The following values are all machine-learning estimates of the named functional's results, rather than calculations or measurements. Some random noise has been added.

System: Hf on Ge's site next to Li on Ge's site in diamond-cubic Ge (Fd-3m); functional: surrogate HSE; binding energy (positive if they attract) (between neutral defects): 1.6 eV.
Checked the surrogate HSE association energy (neutral pair from neutral constituents, isolated defects minus complex) for a Pt substitutional neighboring a C substitutional in Si and got about 0.93 eV.
Within the surrogate HSE approximation, the Eb for neutral pair from neutral constituents (isolated defects minus complex) for Cr on Ge's site next to O on Si's site in zinc-blende SiGe (F-43m, an ordered alloy) takes the value 2.03 eV.
For the pair binding energy (isolated defects minus complex) for neutral defects for the Cr-In pair (Cr_i–In_Ge) in zincblende SiGe (long-range-ordered alloy), the surrogate HSE value is about 1.51 eV.
In the surrogate HSE description of S replacing Ge paired with vanadium replacing Si in zincblende SiGe (ordered alloy), the binding energy of the complex (energy released on pairing) for neutral pair from neutral constituents is 1.6 eV.
Method: surrogate HSE; property: stepwise interstitial binding energy; structure: the defect in Si made by adding a single B interstitial to the Ge2V complex (remark: all defects neutral); value: 6.9 eV.
Based on surrogate HSE, the binding energy of the complex for neutral defects (energy released on pairing) for the (Ta_{Si}–C_{Ge}) defect complex in zinc blende Si₀.₅Ge₀.₅ (ordered alloy phase) is estimated at about 1.50 eV.
